Fe2InCrO6F3 (space group Cm) was studied in ML-r2SCAN+U, where its estimated Eg equals 1.9 eV.
neptunium osmium antimonide (NpOs2Sb2) (space group I4/mmm) was studied in ML-r2SCAN, where its estimated Eg equals 0.0 eV.
potassium bismuth chloride (KBiCl4) (space group C2/c) was studied in ML-r2SCAN+rVV10, where its estimated Eg equals 4.2 eV.
niobium ruthenium sulfide (NbRuS4) (space group Pm) was studied in ML-r2SCAN+rVV10, where its estimated Eg equals 0.0 eV.